# A fitted model's guesses (not simulated directly)

Calculations on S on N's site in AlN (F-43m) (in the growth that favours it most) with ML-r2SCAN with HSE06 band edges (remark: further charges may be stable) yield a formation energy with the Fermi level at midgap of 0.52 eV.
Calculations on a (203) slab of tetragonal Th3ZrSbO5 (No. 129) with ML-r²SCAN yield an E_vac − E_F of 2.76 eV.
With ML-r2SCAN+rVV10, we obtain for monoclinic V2O5 (001) deposited on rhombohedral PdCoO2 (01-12) (remark: this method failed a lab check) a work of separation per unit area of 0.81 J m⁻².
With ML-r2SCAN+rVV10, we obtain for a-Zn0.59W0.27Ge0.14O1.68 (remark: a learned potential made the glass) a Young's modulus of 62 GPa.
With ML-r²SCAN, we obtain for LaGa2Al2Sb5 (C2) an ε_∞ (r2SCAN) of 15.4.
With ML-r²SCAN, we obtain for orthorhombic K2PtSe3O12 (No. 60) an E_form of -0.95 eV/atom.
With ML-HSE06 with spin–orbit coupling, we obtain for the interface of In0.1875Al0.125Ga0.6875As with Ga0.375Al0.625As on a (001) In0.25Al0.75As substrate (remark: this method failed a lab check) a conduction band offset ΔE_c (positive if lower in In0.1875Al0.125Ga0.6875As) of 0.46 eV.
With ML-HSE, we obtain for Tl-site Pb in orthorhombic Tl2WO6 (No. 31) (remark: further charges may be stable) a donor level (+/0) above E_v of 1.81 eV.
Calculations on a-Si0.49Al0.32Y0.19O1.745 with ML-r²SCAN (remark: a learned potential made the glass) yield an energy of formation of -3.15 eV/atom.
Calculations on the barium–silver anti-site defect pair in monoclinic BaErAgS3 (No. 12) (charge: 0) with ML-r²SCAN yield a site-exchange energy for two neighboring atoms of 2.27 eV.
With ML-r²SCAN, we obtain for monoclinic La2YScBi2O9 (No. 14) a low-frequency dielectric constant of 33.9.
With ML-HSE, we obtain for tetragonal NaLiBaGeO4 (No. 82) a predicted E_g of 5.61 eV.
Calculations on triclinic CrWO6 (No. 2) with ML-r2SCAN+U (remark: without LO-TO splitting) yield a maximum zone-center phonon frequency (no LO-TO splitting) of 1067 1/cm.
With ML-r2SCAN+U, we obtain for Mg4NiMn2ZnO8 (I4/mmm) an E_form of -2.39 eV/atom.
Calculations on orthorhombic Y3O3(BO3) (No. 36) with ML-r²SCAN yield an incompressibility of 143 GPa.
Calculations on trigonal IrPd3Sb4 (No. 164) with ML-r²SCAN yield an incompressibility of 126 GPa.
With ML-r2SCAN+rVV10 with HSE06 band edges, we obtain for P63mc CdSe(0001)A on F-43m ZnS(110) a valence band offset ΔE_v (positive if lower in ZnS) of 0.59 eV.
Calculations on triclinic Ba2CdTe6Au6S18 (No. 1) with ML-HSE yield a predicted E_g of 2.05 eV.
Calculations on monoclinic Li2CaSnPo2Te2 (No. 14) with ML-r2SCANh yield a predicted E_g of 1.31 eV.
Calculations on hexagonal Re (10-10)/rock-salt NdN (100) with ML-r2SCAN+rVV10 with HSE06 band edges (remark: this method failed a lab check; 4f levels left out) yield an n-type barrier height of -0.37 eV.
With ML-r2SCAN+U, we obtain for monoclinic NiCd(SeS4)2 (No. 7) an electron band mass of 2.8 mₑ.
Calculations on rhombohedral Sc2Rh3Ta (No. 166) with ML-r²SCAN yield an incompressibility of 179 GPa.
With ML-r2SCAN+rVV10, we obtain for hexagonal Sc5Ge3 (0001) deposited on cubic LaPd3 (100) (remark: this method failed a lab check) a work of separation per unit area of 3.77 J m⁻².
Calculations on Yb/β-Ga2O3 (100) with ML-r2SCAN with HSE06 band edges (remark: this method failed a lab check) yield an n-type barrier height of 0.02 eV.
Calculations on a-Ta0.52Ti0.3Te0.18O2.26 with ML-r2SCAN with HSE06's shift (remark: a learned potential made the glass; this method failed a lab check) yield a predicted Tauc optical gap of 4.11 eV.
With ML-r2SCAN+rVV10, we obtain for Al (111) in contact with MoO2 (−101) (remark: this method failed a lab check) an interface separation energy of 1.88 J m⁻².
Calculations on triclinic Ba2Zn7F18 (No. 2) with ML-HSE yield a predicted E_g of 6.64 eV.
With ML-r2SCAN+rVV10, we obtain for monolayer SnO on VS2 a W_ad (unrelaxed) of 0.26 J m⁻².
Calculations on monoclinic Ti16O31 (No. 12) with ML-HSE yield a predicted E_g of 0.39 eV.
With ML-r2SCAN with HSE06 band edges, we obtain for Nb3In/O-terminated diamond (100) (remark: this method failed a lab check) an n-type barrier height of 3.42 eV.
Calculations on the interface of β-Ga1.25Al0.75O3 with β-AlGaO3 on a (010) β-Al0.5Ga1.5O3 substrate with an ML model of a dielectric-dependent hybrid with spin–orbit coupling (remark: this method failed a lab check) yield a conduction band offset ΔE_c (positive if lower in β-Al0.75Ga1.25O3) of 0.32 eV.
Calculations on monoclinic Sr2YbTaO6 (No. 14) with ML-r2SCAN and HSE06 yield an electronic contribution to the dielectric constant of 3.71.